Pnma Ni2Ge(100) on R-3m HgIn(01-12) by ML-r2SCAN+rVV10 (remark: this method failed a lab check) → work of separation 2.22 J/m²
Pd4S (100) (P-42_1c)/Ba3As14 (010) (P2_1/c) interface by ML-r2SCAN+rVV10 (remark: this method failed a lab check) → work of separation 2.38 J/m²
Co2MnSi (110) (Fm-3m)/HfSiO4 (101) (I4_1/amd) interface by ML-r2SCAN+rVV10 (remark: this method failed a lab check) → work of separation 1.28 J/m²
YCuO2 (10-10) (P6_3/mmc)/BaTiO3 (100) (P4mm) interface by ML-r2SCAN+rVV10 (remark: this method failed a lab check) → work of separation 1.24 J/m²
P63/mmc Zr(0001) on F-43m CdSe(110) by ML-r2SCAN+rVV10 (remark: this method failed a lab check) → work of separation 2.16 J/m²
K3AuO (110) (Pm-3m)/TbAs (100) (Fm-3m) interface by ML-r2SCAN+rVV10 (remark: this method failed a lab check) → work of separation 0.48 J/m²
SnS2 (0001) (P-3m1)/CdS (110) (F-43m) interface by ML-r2SCAN+rVV10 (remark: this method failed a lab check) → work of separation 0.23 J/m²
Co2Si (100) (Pnma)/AlAs (100) (F-43m) interface by ML-r2SCAN+rVV10 (remark: this method failed a lab check) → work of separation 3.38 J/m²